Compound; Functional; Remark; Young's modulus E [GPa]
amorphous 33.3La2O3-60ZrO2-6.7GeO2 (mol%); ML-r2SCAN+rVV10; a learned potential made the glass; 100
amorphous 52.1Ta2O5-34.7TiO2-13.2Ga2O3 (mol%); ML-r2SCAN+rVV10; a learned potential made the glass; 94
amorphous 58.2SnO2-25.5In2O3-16.3La2O3 (mol%); ML-r2SCAN+rVV10; a learned potential made the glass; 105
a-Si0.64Bi0.36O1.585N0.157; ML-r2SCAN+rVV10; a learned potential made the glass; 64
amorphous 57.9Ta2O5-17.5Al2O3-24.6ZrO2 (mol%); ML-r2SCAN+rVV10; a learned potential made the glass; 101
a-Si4C77H19 (mass density 2.459 g cm⁻³); ML-r2SCAN+rVV10; a learned potential made the glass; 309
amorphous Se49La44O7 at 2.349 g/cm³; ML-r2SCAN+rVV10; a learned potential made the glass; 57
amorphous 71.9Al2O3-24.6SiO2-3.5Y2O3 (mol%); ML-r2SCAN+rVV10; a learned potential made the glass; 141
a-As50Sb25P25; ML-r2SCAN+rVV10; a learned potential made the glass; 33.4
amorphous 56.6Al2O3-36.1SiO2-7.4Nb2O5 (mol%); ML-r2SCAN+rVV10; a learned potential made the glass; 124
a-Ti0.59Hf0.41O1.357N0.429; ML-r2SCAN+rVV10; a learned potential made the glass; 152
amorphous 62.6Ta2O5-24.3La2O3-7.5TeO2-5.6ZrO2 (mol%); ML-r2SCAN+rVV10; a learned potential made the glass; 85
amorphous 42.9P2O5-57.1ZnO (mol%); ML-r2SCAN+rVV10; a learned potential made the glass; 55
amorphous C57Te43 oxide; ML-r2SCAN+rVV10; a learned potential made the glass; 45.7
Ca69Zr14La17 amorphous alloy; ML-DFT-r2SCAN; "a learned potential made the glass; the modulus is about 15% above a fully relaxed glass's"; 20.1
amorphous La56Ti33Al11 oxide; ML-r2SCAN+rVV10; a learned potential made the glass; 92
amorphous 50ZnO-13.6Al2O3-20.5SnO2-15.9WO3 (mol%); ML-r2SCAN+rVV10; a learned potential made the glass; 100
a-Zr0.37Nb0.36Ca0.27O1.163N0.498; ML-r2SCAN+rVV10; a learned potential made the glass; 112
amorphous Bi50Al27Y23 oxynitride with 19% N; ML-r2SCAN+rVV10; a learned potential made the glass; 74
amorphous 65SiO2-21ZrO2-7CaO-7ZnO (mol%); ML-r2SCAN+rVV10; a learned potential made the glass; 73
Co80W20 amorphous alloy; ML-DFT-r2SCAN; "a learned potential made the glass; the modulus is about 15% above a fully relaxed glass's"; 182
amorphous 63Ta2O5-22.2Li2O-14.8SiO2 (mol%); ML-r2SCAN+rVV10; a learned potential made the glass; 88
a-Si0.84Zr0.16O1.43N0.38; ML-r2SCAN+rVV10; a learned potential made the glass; 98
a-Si12Ge9Te21Se58; ML-r2SCAN+rVV10; a learned potential made the glass; 14.0
Nb81Cu7B9Al3 amorphous alloy; ML-DFT-r2SCAN; "a learned potential made the glass; the modulus is about 15% above a fully relaxed glass's"; 120
amorphous 47.7TeO2-36HfO2-16.3Al2O3 (mol%); ML-r2SCAN+rVV10; a learned potential made the glass; 83
a-Al6Se56S38; ML-r2SCAN+rVV10; a learned potential made the glass; 11.8
Co68Nb32 amorphous alloy; ML-DFT-r2SCAN; "a learned potential made the glass; the modulus is about 15% above a fully relaxed glass's"; 153
a-Zr31Ni25Mo26N18; ML-DFT-r2SCAN; "a learned potential made the glass; the modulus is about 15% above a fully relaxed glass's"; 144
amorphous 33.3Nb2O5-25.4Al2O3-41.3MgO (mol%); ML-r2SCAN+rVV10; a learned potential made the glass; 106
amorphous Si42Ba36Al22 oxynitride with 50% N; ML-r2SCAN+rVV10; a learned potential made the glass; 82
a-Si63N14H23 (mass density 2.321 g cm⁻³); ML-r2SCAN+rVV10; a learned potential made the glass; 105